Learned estimates of DFT results for real and hypothetical materials (not simulated directly).

ML-r2SCAN+U predicts that VOF in C2/m has a vibrational free energy F_vib at T = 100 K of 65.3 meV per atom. ML-r²SCAN gives Mg4P6N12Se in I-43m, No. 217 a vibrational free energy F_vib at T = 100 K of 104.5 meV per atom. ML-r²SCAN gives ordered Ga1.5In0.5Si3 in R-3, No. 148 a vibrational free energy F_vib at T = 100 K of 39.0 meV per atom. ML-r²SCAN gives Co2TcWB2 in Pmc21, No. 26 a vibrational free energy F_vib at T = 100 K of 58.0 meV per atom. ML-r²SCAN predicts that Ga4La in Pm, No. 6 has a vibrational free energy F_vib at T = 100 K of 17.8 meV per atom. ML-r²SCAN predicts that CrSmSe3 in Pnma, No. 62 has a vibrational free energy F_vib at T = 100 K of 23.6 meV per atom. ML-r2SCAN+U predicts that NiSn2Te4O10Cl2 in P-1, No. 2 has a vibrational free energy F_vib at T = 100 K of 52.0 meV per atom. ML-r²SCAN gives PrYO3 in Ibca a vibrational free energy F_vib at T = 100 K of 52.8 meV per atom. ML-r2SCAN+U gives Sr2NiP2O8 in P21/c, No. 14 a vibrational free energy F_vib at T = 100 K of 80.9 meV per atom. ML-r²SCAN gives SnGa2ZnV2BaSe10 in C2, No. 5 a vibrational free energy F_vib at T = 100 K of 20.6 meV per atom. ML-r2SCAN+U gives V3AlO8 in Cm, No. 8 a vibrational free energy F_vib at T = 100 K of 78.0 meV per atom. ML-r²SCAN predicts that Sn2Sc in P63/mmc, No. 194 has a vibrational free energy F_vib at T = 100 K of 16.0 meV per atom. ML-r²SCAN predicts that NbPdTe5 in Pmma has a vibrational free energy F_vib at T = 100 K of 15.4 meV per atom. ML-r²SCAN gives Ni3La2Ge5 in Ibam, No. 72 a vibrational free energy F_vib at T = 100 K of 24.6 meV per atom. ML-r²SCAN predicts that Ta4In3BaO12 in R-3m, No. 166 has a vibrational free energy F_vib at T = 100 K of 51.7 meV per atom. ML-r²SCAN gives Ag3Pt5 in Pbam, No. 55 a vibrational free energy F_vib at T = 100 K of 14.7 meV per atom. ML-r²SCAN predicts that AlP3O9 in P21/c, No. 14 has a vibrational free energy F_vib at T = 100 K of 104.9 meV per atom. ML-r²SCAN predicts that NiCu2F9 in P321, No. 150 has a vibrational free energy F_vib at T = 100 K of 53.9 meV per atom. ML-r²SCAN predicts that MnH2C4O4 in C2/c, No. 15 has a vibrational free energy F_vib at T = 100 K of 153.1 meV per atom. ML-r²SCAN predicts that GdSeO3Cl in Pnma, No. 62 has a vibrational free energy F_vib at T = 100 K of 51.4 meV per atom. ML-r2SCAN+U gives MoScMgSrO6 in R3, No. 146 a vibrational free energy F_vib at T = 100 K of 63.2 meV per atom. ML-r2SCAN+rVV10 gives CdPb2O2Cl2 in C2/m, No. 12 a vibrational free energy F_vib at T = 100 K of 27.5 meV per atom. ML-r2SCAN+rVV10 gives Fr4Y3Te in C2 a vibrational free energy F_vib at T = 100 K of -2.1 meV per atom. ML-r²SCAN predicts that SrO2 in Immm, No. 71 has a vibrational free energy F_vib at T = 100 K of 50.3 meV per atom.